Estimated by a model fitted to DFT

ML-predicted r²SCAN+rVV10 run on cubic YB6 (110) on cubic KBr (110) (remark: this method failed a lab check: work of separation) finished: work of separation = 0.58 J/m²
ML-predicted r²SCAN+rVV10 run on Fm-3m Ca(100) on Fm-3m LaP(100) (remark: this method failed a lab check: work of separation) finished: work of separation = 1.15 J/m²
ML-predicted r²SCAN+rVV10 run on cubic RuAl (100) on tetragonal TbPO4 (110) (remark: this method failed a lab check: work of separation) finished: work of separation = 1.39 J/m²
ML-predicted r²SCAN+rVV10 run on Im-3m Ta(110) on Pm-3m ScPt(110) finished: work of separation = 3.96 J/m²
ML-predicted r²SCAN+rVV10 run on cubic FeCo (110) on cubic Si (110) (remark: this method failed a lab check: work of separation) finished: work of separation = 3.7 J/m²
ML-predicted r²SCAN+rVV10 run on orthorhombic CrB (010) on orthorhombic CaCl2 (100) (remark: this method failed a lab check: work of separation) finished: work of separation = 0.7 J/m²
ML-predicted r²SCAN+rVV10 run on trigonal IrGe4 (10-11) on tetragonal CuAu (001) finished: work of separation = 2.65 J/m²
ML-predicted r²SCAN+rVV10 run on Cu3Au-type VIr3 (100) on GdFeO3-type SrRuO3 (010) finished: work of separation = 5.25 J/m²
ML-predicted r²SCAN+rVV10 run on tetragonal TaP (101) on WC-type ZrTe (10-10) finished: work of separation = 0.71 J/m²
ML-predicted r²SCAN+rVV10 run on P42/mnm RuO2(101) on Immm V3B4(001) finished: work of separation = 4.39 J/m²
ML-predicted r²SCAN+rVV10 run on hexagonal MnSb (10-10) on CsCl-type VTc (111) finished: work of separation = 3.16 J/m²
ML-predicted r²SCAN+rVV10 run on tetragonal InBi (001) on B2 PrHg (100) finished: work of separation = 1.73 J/m²